We used a machine-learned model to estimate what the named method would give for every value below; these are not calculations or measurements. Some random noise has been added.

In the case of Au (111) on IrO₂ (110) (rutile structure) with S at an areal density of 4.2 nm^-2 trapped beneath the film (remark: not checked against measurements), the work of adhesion (energy per area to part the interface into relaxed surfaces, leaving the impurity where the energy is lower) from ML-predicted r2SCAN is about 0.5 J/m².
Checked the ML-predicted r2SCAN relaxed film-substrate work of separation for an interface holding an amount of O equivalent to 0.38 ML between Rh (111) and VN (001) (rock salt structure) (remark: not checked against measurements) and got 1.0 J/m².
Our ML-predicted r2SCAN estimate of the work of adhesion (energy per area to part the interface into relaxed surfaces, leaving the impurity where the energy is lower) for Ag (001) on W₂C (111) (ζ-Fe2N structure) with 8.2e14 Cl atoms per square centimetre where the two meet (remark: not checked against measurements) is 0.46 J/m².
If you need the relaxed interfacial work of separation for the In (101)/MgB₂ (10-11) (aluminium diboride structure) boundary decorated with 11.9 S atoms per square nanometre (remark: this method has passed no lab check, and failed one on pairs that react), ML-predicted r²SCAN+rVV10 gives 1.65 J/m².
For the relaxed work of separation of La (001)/B-ended TiB₂ (0001) (aluminium diboride structure) with 2.1e14 F atoms per square centimetre between film and substrate (remark: this method has passed no lab check, and failed one on pairs that react), ML-predicted r²SCAN+rVV10 yields 4.3 J/m².
In the case of Pt (001) bonded to Li₂O (110) (antifluorite structure) with Cl at a coverage of 0.58 ML in between (remark: not checked against measurements), the interfacial work of separation (both surfaces relaxed, impurity retained by the one that binds it more strongly) from ML-predicted r2SCAN is 0.4 J/m².
The interfacial work of separation (both surfaces relaxed, impurity retained by the one that binds it more strongly) for Os (0001) bonded to WO₃ (001) (monoclinic tungsten trioxide structure) with 0.88 ML of N in between (remark: not checked against measurements), according to ML-predicted r2SCAN, is about 0.0 J/m².
